Machine-learning estimates

Au6Zn6As (Immm) by ML-DFT-r2SCAN -> formation energy -0.12 eV per atom
Ba2Pt2In (#43) by ML-DFT-r2SCAN -> formation energy -0.84 eV per atom
Cr2VBO6 (#2) by ML-DFT-r2SCAN -> formation energy -2.50 eV per atom
Al2TeO6 (#150) by ML-DFT-r2SCAN -> formation energy -2.34 eV per atom
Ca2AgO3 (#12) by ML-r2SCAN+rVV10 -> formation energy -2.27 eV per atom
Y2Sc3RuSn2 (#123) by ML-DFT-r2SCAN -> formation energy -0.68 eV per atom
Ba2MnO3F (#129) by ML-r2SCAN+U -> formation energy -2.95 eV per atom
RbCuSb8Pd2 (#2) by ML-DFT-r2SCAN -> formation energy -0.21 eV per atom